According to ML-r2SCAN+rVV10, the cubic AlAs (110)/cubic TiNiSn (110) interface (remark: this method failed a lab check) has a work of separation W_sep of 2.4 J m⁻². According to ML-r2SCAN+rVV10, the face-centered cubic Pt (110)/α-CaF2 (110) interface (remark: this method failed a lab check) has a work of separation W_sep of 0.9 J m⁻². At the ML-r2SCAN+rVV10 level, the cubic RuAl (110)/hexagonal TaSi2 (0001) interface (remark: this method failed a lab check) shows a work of separation W_sep of 5.0 J m⁻². According to ML-r2SCAN+rVV10, the orthorhombic As2O5 (101)/orthorhombic Ag2SiO3 (001) interface (remark: this method failed a lab check) has a work of separation W_sep of 1.2 J m⁻². According to ML-r2SCAN+rVV10, Cmcm BaPd(010) on Pa-3 AgS2(100) (remark: this method failed a lab check) has a work of separation W_sep of 1.7 J m⁻². According to ML-r2SCAN+rVV10, I4/m Nb4N5(100) on P213 FeSi(110) (remark: this method failed a lab check) has a work of separation W_sep of 2.6 J m⁻². At the ML-r2SCAN+rVV10 level, the cubic Mo3Ga (110)/cubic Fe (100) interface, lattice match 3 (remark: this method failed a lab check) shows a work of separation W_sep of 4.9 J m⁻². According to ML-r2SCAN+rVV10, the monoclinic Ni3Sn4 (100)/cubic VFeSb (110) interface (remark: this method failed a lab check) has a work of separation W_sep of 2.7 J m⁻².